Estimates from a network trained on simulations for materials that may not exist

With ML-r2SCAN+rVV10 with HSE06 band edges, we obtain for P63/mmc Zr(10-10) on P-62m CaAgAs(10-10) (remark: this method failed a lab check) an electron barrier of -0.04 eV.
With ML-r2SCAN+rVV10 with HSE06 band edges, we obtain for a face-centered cubic Au(110) contact to orthorhombic perovskite GdRhO3(001) (remark: this method failed a lab check; 4f levels left out) an electron barrier of 1.53 eV.